None of the values below was calculated or measured; each is a machine-learned estimate of what the named method would yield. Some random noise has been added.

In the estimated HSE06 description of a Fe–N defect pair (Feᵢ–Nᵢ) in 3C-silicon carbide, the binding energy for neutral pair from neutral constituents (isolated defects minus complex) is 2.6 eV.
Estimated complex binding energy for neutral defects (positive means attraction) for the complex formed by substitutional Mo on the Hf site and substitutional Bi on the Hf site (Mo_Hf–Bi_Hf) in ferroelectric orthorhombic HfO2 (estimated HSE06): 5.0 eV.
Note that the estimated HSE06 binding energy (positive if they attract) (between neutral defects) for O-site Se adjacent to interstitial S in rutile GeO₂ (P4₂/mnm) is about 0.85 eV.
We report the estimated HSE06 binding energy (positive if they attract) (between neutral defects) for the vacancy-sulfur pair (V_Be–S_i) in wurtzite BeO (P6_3mc) as 8.5 eV.
Estimated HSE06 predicts the binding energy (neutral defects, energy cost of separating the pair) for a vacancy–platinum defect pair (VGa–PtGa) in zincblende GaAs to be 0.1 eV.
Method: estimated HSE06; property: binding energy (positive if they attract) (between neutral defects); structure: C_Mg-Co_i in magnesium oxide; value: 6.5 eV.
In the case of C on Al's site next to interstitial Al in theta-Al2O3 (C2/m), the pair binding energy for neutral defects (energy released on pairing) from estimated HSE06 is 3.1 eV.
For a palladium–sulfur defect pair (Pd(Ti)–S(i)) in rutile (titania), we find the estimated HSE06 complex binding energy (neutral pair from neutral constituents, energy cost of separating the pair) to be 2.11 eV.
In this work, the pair binding energy (neutral pair from neutral constituents, > 0 is attractive) for the Co_Ti-Ru_i complex in anatase TiO2 at the estimated HSE06 level is about 3.3 eV.
Note on a silicon-site vacancy paired with an interstitial silver atom in zirconium(IV) silicate (I4_1/amd): binding energy of the complex (positive = bound) for neutral pair from neutral constituents with estimated HSE06 is about 9.3 eV.
The estimated HSE06 prediction for the pairing energy (positive if bound) for neutral defects of a vacancy–rhenium defect pair (VAs–ReGa) in AsGa is 0.85 eV.
Density functional theory with estimated HSE06 puts the binding energy of the complex for neutral pair from neutral constituents (positive means attraction) for the Ru-Cl pair (Ru_Ga–Cl_As) in zinc-blende gallium arsenide (No. 216) at about 0.5 eV.
The estimated HSE06 value of the neutral-pair binding energy (positive when the pair is more stable than its separate neutral parts) for 1L-MoS2 with a single antimony atom replacing S sitting right next to the tantalum adatom is about -0.1 eV.
For reference, the estimated HSE06 E_bind (energy released on pairing) for neutral pair from neutral constituents for a complex of ruthenium substituting for titanium and a titanium vacancy in rutile TiO2 (P42/mnm, no. 136) is about 1.8 eV.
